Estimates for ideal, clean interfaces

At the ML-estimated r²SCAN+rVV10 level, P63mc Ru7B3(10-10) on Fm-3m Pt(111) shows a work of separation of 4.2 J/m².

According to ML-estimated r²SCAN+rVV10, Fm-3m Ca(111) on F-43m BeS(100) (remark: this method failed a lab check: work of separation) has a work of separation of 1.4 J/m².

According to ML-estimated r²SCAN+rVV10, LiCl(100) (Fm3̄m) covered by Nb₃B₄(001) (Immm) (remark: this method failed a lab check: work of separation) has a work of separation of 0.5 J/m².

At the ML-estimated r²SCAN+rVV10 level, NdSF(001) (P4/nmm) covered by TmAu(100) (Pm3̄m) (remark: this method failed a lab check: work of separation) shows a work of separation of 2 J/m².

According to ML-estimated r²SCAN+rVV10, Pm-3m TaIr3(111) on C2/m Nb6C5(11-1) has a work of separation of 3.9 J/m².

At the ML-estimated r²SCAN+rVV10 level, C(110) (Fd3̄m) covered by V₂C(110) (Pbcn) (remark: this method failed a lab check: work of separation) shows a work of separation of 6 J/m².

At the ML-estimated r²SCAN+rVV10 level, P63/mmc Zn(0001) on Imma BaAg2(011) shows a work of separation of 1.3 J/m².

At the ML-estimated r²SCAN+rVV10 level, RuO₂(110) (P4₂/mnm) covered by HgIn(112̄0) (R3̄m) shows a work of separation of 1.6 J/m².